Estimates for ideal, clean interfaces

Crystal	Functional	Remark	Work of separation [J/m²]
Ni5Ge3(100) [C2] deposited on ZnS(110) [F-43m]	ML-estimated r2SCAN+rVV10	this method failed a lab check: work of separation	1.3
Mo(110) on W-ended W2B(001) (CuAl2 structure)	ML-estimated r2SCAN+rVV10	this method has passed no lab check, and failed one on pairs that react	6.2